Estimates, from a fitted model

For each compound: ML-estimated α_L [×10⁻⁶ K⁻¹]; ML-estimated room-temperature thermal conductivity [W/mK]; ML-estimated volume per atom [Å³]
O8 Pt3 Sn1 is 4.7 34.1 11.10
Be13 Er1 is 8.7 52 9.48
Cu1 Er2 O4 is 11.9 6.2 12.11
Ag3 Ge3 Lu2 Tm1 is 13.7 1.69 19.66
Ca0.45Sr0.55F2 [Fm-3m, cubic] is 19.4 4.35 15.13
Fe1 Mn1 O4 Si1 is 8.2 2.58 11.18
O12 Sr5 Ta3 is 10.8 2.20 15.25
Bi2 Li2 O15 Pr2 Zr4 is 9.4 1.25 13.30
HfSn3Te8 is 15.0 0.73 31.3
YAl2.82Si0.18 is 14.6 24.2 19.31
Cu4 H2 K1 N3 O13 is 19.4 1.86 11.51
Cr3Sn is 13.5 6.4 14.19
Nb0.5Ta0.5Si2 is 8.4 23.2 14.51
Mn0.33Mg0.67O is 11.1 9.4 9.95
CsBr3 (cesium tribromide) is 50.3 0.390 38.1
Ag4 Cr4 Ge1 S6 is 12.4 0.64 17.84
Ho3C3O10F is 11.1 1.82 11.31
C1 O4 S1 is 31.9 3.95 13.33
BaZn(OH)4·H2O is 18.4 1.64 10.30
Zr2Al0.6Sn0.4C is 8.3 21.0 17.30
YbHg2I5 is 25.9 0.53 39.3
Cr2 Hf1 In1 is 11.4 8.9 16.71
Cl6 Ho3 I9 Mn1 Rb2 is 24.5 0.55 37.9
Ge1 N1 Yb1 is 12.0 12.6 16.02